formula, theory, remark, result
"amorphous Ge-P (13 at.% P, balance Ge)", ML-r²SCAN, a learned potential made the glass, density 5.05 g/cm³
amorphous Si16As12Te72, ML-r²SCAN+D3, a learned potential made the glass, ΔEf 0.07 eV per atom